Machine-learning estimates, not calculations

bulk 2H-WS2, complex of interstitial C and a C atom at an interstitial site by ML-predicted HSE06 => defect-pair binding energy for C_i(0) + C_i(0) → C_i–C_i(0) 3.91 eV
diamond cubic Si, magnesium substituting for silicon paired with substitutional nitrogen on the silicon sublattice by ML-HSE06 => binding energy of the neutral pair 2.41 eV
monoclinic ZrO2, S on O's site next to interstitial Be by estimated HSE06 => binding energy associated with S_O(+6) + Be_i(+2) → S_O–Be_i(+8) -1.6 eV
AlN, interstitially diffusing Ta with charge +5, wurtzite by ML-estimated HSE06 => long-range migration barrier 2.24 eV
α-Al2O3, first-neighbour pair formed by Li substituting for Al and an extra Na atom between lattice sites by ML-HSE06 => binding energy, neutral complex from neutral partners 7.92 eV
germanium, nearest-neighbour configuration of the Cr interstitial and substitutional Ru on the Ge site by surrogate HSE06 => binding energy (positive if they attract) (Ru_Ge(0) + Cr_i(0) → Ru_Ge–Cr_i(0)) 0.97 eV
wurtzite ZnO (space group P63mc), Sb-on-Zn substitution adjacent to a single S atom replacing O by surrogate HSE06 => energy released by the reaction S_O(0) + Sb_Zn(+3) → S_O–Sb_Zn(+3) -0.03 eV
HfO2, mobile interstitial N with charge +3, monoclinic by ML-predicted r2SCAN => migration energy 1.55 eV